{"compound": "La₂Sc₅NiGe₅", "space_group": "No. 12", "method": "ML-r2SCAN", "orientation-averaged linear expansion coefficient α(300 K) [ppm/°C]": 11.1}
{"compound": "Pt₃Sr/a-Al₂O₃ interface", "method": "ML-r2SCAN", "remark": "a learned potential made the glass", "W_sep (unrelaxed) [J m-2]": 1.54}
{"compound": "CuAu(101) bonded to C(110) (diamond type)", "method": "ML-r2SCAN+rVV10 with HSE06 band edges", "Schottky barrier height for electrons [eV]": 4.04}
{"compound": "Ti₂F₅", "space_group": "No. 2", "method": "ML-r2SCAN+U", "modulus of rigidity [GPa]": 24.2}
{"compound": "InSbO₄", "space_group": "No. 2", "method": "ML-r2SCAN", "average lattice thermal conductivity κL at 300 K without isotope scattering (Boltzmann transport equation, r2SCAN) [W/m-K]": 10.0}
{"compound": "Tl₂YP₂S₇", "space_group": "No. 15", "method": "ML-G0W0 with spin-orbit coupling", "predicted energy band gap [eV]": 3.52}
{"compound": "Cu", "system": "dilute-limit Bi incorporation", "method": "ML-r2SCAN", "impurity solution energy relative to its pure element [eV]": 1.93}
{"compound": "tetragonal CdZnTe₂(001) [zincblende (100)]/hexagonal MoTe₂(0001) heterostructure", "method": "ML-r2SCAN+rVV10 with HSE06 band edges", "valence band offset (film relative to the substrate) [eV]": 0.45}
{"compound": "Ti₃Sb/CdSe(0001) Schottky junction", "method": "ML-r2SCAN", "interface energy E_int [J m-2]": -0.45}
{"compound": "amorphous Hf₀.₈₆La₀.₁₄O₁.₁₉₇N₀.₄₈₉", "method": "ML-r2SCAN+rVV10", "remark": "a learned potential made the glass", "formation energy relative to the pure elements [eV/atom]": -3.13}
{"compound": "Cr2ReC", "space_group": "P6/mmm", "system": "(11-21) surface", "method": "ML-RPBE", "H adsorption energy (RPBE) [eV]": -0.76}
{"compound": "monolayer GeS/Cd(0001) interface", "method": "ML-r2SCAN+rVV10 with HSE06 band edges", "remark": "this method failed a lab check", "Schottky barrier height for electrons [eV]": 0.75}
{"compound": "Ti₄GeIn", "space_group": "No. 191", "method": "ML-r2SCAN, quasi-harmonic to first order", "mean linear thermal expansion coefficient at 300 K from r2SCAN [ppm/°C]": 9.3}
{"compound": "a-SiO₂/a-HfO₂ heterostructure with a ternary oxide interlayer of 75 cation% Ag and 25 cation% Ga", "method": "ML-r2SCAN", "remark": "a learned potential made the glass; this method failed a lab check; the HfO2 is largely crystalline", "threshold voltage shift ΔVth [V]": -0.795}
{"compound": "P-3m1 Sb2Te(0001) on C2/m Ga2O3(100)", "method": "ML-r2SCAN+rVV10 with HSE06 band edges", "remark": "this method failed a lab check", "Schottky barrier height for electrons [eV]": 0.67}
{"compound": "KNaZrO₃", "space_group": "No. 68", "system": "point defect V_O⁰, O-rich regime", "method": "ML-r2SCAN", "defect formation enthalpy ΔHf [eV]": 6.45}
{"compound": "NaCuZrS₃", "space_group": "No. 62", "method": "ML-r2SCAN", "formation energy from the elements [eV/atom]": -1.40}
{"compound": "KZn₄(PO₄)₃", "space_group": "No. 56", "method": "ML-G0W0 with spin-orbit coupling", "predicted energy band gap [eV]": 7.11}
{"compound": "SiNi₁₀P₆Pt₃", "space_group": "No. 194", "system": "(101̄1) face", "method": "ML-r2SCAN", "surface energy γ [J m-2]": 1.33}
{"compound": "amorphous 67SnO₂·19SiO₂·14TiO₂", "method": "an ML model of a learned potential", "density [g/cm^3]": 4.22}
{"compound": "CaScAg₂Cr₄", "space_group": "No. 38", "method": "ML-r2SCAN", "modulus of rigidity [GPa]": 33.0}
{"compound": "Ca₂ScSbO₆", "space_group": "No. 146", "method": "ML-r2SCAN", "modulus of rigidity [GPa]": 78}
{"compound": "SrSSe₂", "space_group": "No. 6", "system": "point defect Cl_Se, under the most favorable growth conditions for the defect", "method": "ML-r2SCAN+rVV10 with HSE06 band edges", "remark": "further charges may be stable", "formation energy with the Fermi level at midgap [eV]": 0.90}
{"compound": "amorphous 78SrO·17TiO₂·5SiO₂", "method": "ML-r2SCAN+rVV10", "remark": "a learned potential made the glass", "density [g/cm^3]": 4.30}
{"compound": "amorphous 62.1SiO₂-21.4Al₂O₃-16.6La₂O₃ (mol%)", "method": "ML-r2SCAN", "remark": "a learned potential made the glass", "energy of formation (E_form) [eV/atom]": -3.20}
{"compound": "Sc₄SeS₄", "space_group": "No. 8", "method": "ML-PBEsol", "ρ(300 K) [μΩ-cm]": 31.3}
{"compound": "Sn₃N₄", "space_group": "No. 227", "system": "point defect N_Sn", "method": "ML-DD-RSH-CAM", "remark": "further charges may be stable", "charge-state transition level (+/0) referenced to the VBM [eV]": 1.74}
{"compound": "Ca₄MgS₅", "space_group": "No. 87", "system": "point defect V_S", "method": "ML-r2SCAN with HSE06 band edges", "remark": "further charges may be stable", "charge-state transition level (+/0) referenced to the VBM [eV]": 2.78}
{"compound": "tetragonal Zn₂TiO₄", "system": "migration of the Zn vacancy, ion charge: 2, path: the easiest", "method": "ML-HSE06 on a learned potential's paths", "migration barrier [eV]": 0.22}
{"compound": "monolayer SnSe₂/Mo(110) interface", "method": "ML-r2SCAN+rVV10 with HSE06 band edges", "remark": "this method failed a lab check", "Schottky barrier height for electrons [eV]": 0.49}
{"compound": "B2 PrMg(111) contact on rhombohedral AlF₃(0001)", "method": "ML-r2SCAN+rVV10 with HSE06 band edges", "remark": "this method failed a lab check; 4f levels left out", "Schottky barrier height for electrons [eV]": 2.12}
{"compound": "La₂Rh₄AlSi₃", "space_group": "No. 115", "method": "ML-r2SCAN", "formation energy from the elements [eV/atom]": -1.06}